Machine-learning estimates, not calculations

At the ML-r2SCAN level, Ti on Ga moving with a neighbouring V_Ga in the -4 charge state in zinc-blende GaSb shows an energy barrier for diffusion (excluding formation) of 1.9 eV.
According to surrogate r2SCAN, mobile interstitial Nb carrying total charge +3 in ZrO2 (P42/nmc) (tetragonal) has a diffusion barrier of 2.29 eV.
According to ML-r2SCAN, the +4 state of W_int in InP (F-43m) (zinc-blende) has a rate-limiting migration barrier of 1.96 eV.
At the ML-estimated r2SCAN level, O-site Se with an adjacent O vacancy [+2] in SrTiO3 (tetragonal) shows an activation energy for migration of 1.17 eV.
At the ML-predicted HSE06 level, Zr on the Si site paired with a Si vacancy, q = 0 in Si (diamond-cubic) shows a migration barrier of 2.43 eV.
At the ML-estimated HSE06 level, interstitially diffusing N in charge state 0 in zinc-blende CdTe shows a migration barrier of 0.89 eV.
At the surrogate r2SCAN level, interstitial W atoms in the +1 charge state in Al2O3 (C2/m) (θ-phase) shows a hopping barrier for long-range diffusion of 0.86 eV.
According to estimated HSE06, Mo migration by the interstitial mechanism in ZnO (P63mc) (wurtzite, charge +2) has a migration energy of 1.05 eV.
According to estimated HSE06, Sn_Zn + V_Zn complex [0] in ZnS (zinc-blende) has an activation energy for migration of 1.65 eV.
At the ML-estimated r2SCAN level, interstitial Br, q = -1 in Cu2O (Pn-3m) (cuprite) shows a migration enthalpy of 0.26 eV.
According to surrogate r2SCAN, Y substituting Si and migrating via a Si vacancy in charge state +3 in SiC (F-43m) (3C) has a rate-limiting migration barrier of 5.6 eV.
At the estimated r2SCAN level, the 0 state of Cu atom at an interstitial site in Hf0.5Zr0.5O2 in hafnia's polar orthorhombic form, with Hf and Zr in alternate (001) planes shows a hopping barrier for long-range diffusion of 1.02 eV.
According to ML-estimated r2SCAN, migration of interstitial phosphorus in AlAs (F-43m) (zinc-blende, charge -1) has a migration barrier of 0.93 eV.
According to ML-estimated r2SCAN, the +1 state of Sb atom at an interstitial site in wurtzite BeO has a migration enthalpy of 1.44 eV.
At the ML-r2SCAN level, the Fe_Ge-V_Ge pair [-4] in GeO2 (P42/mnm) (rutile) shows an activation energy for migration of 2.81 eV.
According to estimated r2SCAN, P on the N site paired with a N vacancy carrying total charge -1 in wurtzite AlN has a kinetic barrier to long-range diffusion of 4.91 eV.
At the ML-r2SCAN level, mobile interstitial W with charge +2 in SnO (P4/nmm) (tetragonal) shows a migration barrier of 1.16 eV.
At the estimated HSE06 level, Be atom at an interstitial site with charge +2 in fluorite CaF2 shows a migration barrier of 0.89 eV.
At the estimated r2SCAN level, Fe_int [+3] in bixbyite Sc2O3 shows a rate-limiting migration barrier of 1.62 eV.
According to estimated hybrid DFT (HSE06), vanadium migration by the interstitial mechanism in Ga2O3 (C2/m) (β-phase, charge +4) has a migration barrier of 0.98 eV.
According to surrogate r2SCAN, the -1 state of Mn substituting Ge and migrating via a Ge vacancy in Ge (diamond-cubic) has a migration enthalpy of 0.96 eV.
At the ML-estimated r2SCAN level, substitutional Cd on the Si sublattice diffusing with a Si vacancy in fluorite-type NiSi2 shows an energy barrier for diffusion (excluding formation) of 1.94 eV.
According to ML-estimated HSE06, Ru_int [+4] in MoS2 (P63/mmc) (bulk 2H) has a diffusion barrier of 1.45 eV.
At the ML-r2SCAN level, the interstitial Pd atom, q = +2 in LaAlO3 (rhombohedral) shows an energy barrier for diffusion (excluding formation) of 2.24 eV.
At the surrogate DFT (r2SCAN) level, vanadium diffusing interstitially in hexagonal La2O3 (singly positive) shows a migration barrier of 1.42 eV.
According to surrogate r2SCAN, the +1 state of interstitial Cr atoms in BN (P63/mmc) (hexagonal) has a migration barrier of 0.31 eV.
At the ML-estimated HSE06 level, Na interstitial in charge state +1 in MgO (Fm-3m) (rock-salt) shows a migration enthalpy of 1.16 eV.